Estimates, from a fitted model

Thanks — so As3.8P0.2Pb9S15 has an ML-estimated fundamental band gap of 2.51 eV, right?
Thanks — so Te3SnP has an ML-estimated thermal conductivity of 0.59 W/(m K), right?
Thanks — so Ca0.01Cu0.99F2 has an ML-estimated fundamental band gap of 4.11 eV, right?
Thanks — so ErTiNbO6 has an ML-estimated static dielectric constant of 34, right?
Thanks — so Ag4S7Si2Zn has an ML-estimated fundamental band gap of 2.88 eV, right?
Thanks — so HoBiO3 has an ML-estimated highest Γ-point phonon frequency of 579 wavenumbers, right?
Thanks — so H7C9O3 has an ML-estimated volume per atom of 9.71 Å³ per atom, right?
Thanks — so Sm2EuNb2V2Ag has an ML-estimated elastic constant C44 of 23 gigapascals, right?
Thanks — so SrNdAgS3 has an ML-estimated Vickers hardness of 2.10 GPa, right?
Thanks — so Al0.57In0.43PO4 [C2221] has an ML-estimated bulk modulus K of 39.6 GPa, right?
Thanks — so BaMgO6SrW (space group Fm-3m) has an ML-estimated lattice constant a of 6.247 Å, right?
Thanks — so Cs5Ta2PdSe19 has an ML-estimated thermal conductivity of 0.95 W/(m K), right?
Thanks — so Hg0.75Cd2.25AsS4Cl has an ML-estimated fundamental band gap of 1.48 eV, right?
Thanks — so VMnSe2O7 has an ML-estimated volume per atom of 13.64 Å³ per atom, right?
Thanks — so Si0.95Ge0.05P2 has an ML-estimated fundamental band gap of 0.78 eV, right?
Thanks — so KTaP2Se7 has an ML-estimated volume per atom of 27.0 Å³ per atom, right?